Estimates for ideal, clean interfaces

{"compound": "Au(100)/Ni₃Sn₄(001)", "method": "estimated r2SCAN+rVV10", "interfacial work of separation [J/m²]": 2.3}
{"compound": "Ni₃C(01-12)/BaAu₂O₄(110)", "method": "estimated r2SCAN+rVV10", "remark": "this method failed a lab check: work of separation", "interfacial work of separation [J/m²]": 3.03}
{"compound": "HfSi₂(021)/ThRh₃(110)", "method": "estimated r2SCAN+rVV10", "interfacial work of separation [J/m²]": 4.68}
{"compound": "PaOBr₃(10-1)/CaTiO₃(100)", "method": "estimated r2SCAN+rVV10", "interfacial work of separation [J/m²]": 0.67}